Machine-learning estimates, not calculations

When the As–In complex (As_{Hf}–In_{Hf}) in o-HfO2 (Pca2_1, No. 29) is calculated with ML-estimated DFT-HSE06, the pairing energy ((As_{Hf}–In_{Hf})^-2 from As_{Hf}^-1 + In_{Hf}^-1, energy released on pairing) is 0.05 eV.
When the S–F complex (S_{Si}–F_{i}) in diamond cubic Si (Fd-3m, No. 227) is calculated with ML-predicted DFT-HSE06, the pairing energy ((S_{Si}–F_{i})^+1 from S_{Si}^0 + F_{i}^+1, energy released on pairing) is 1.86 eV.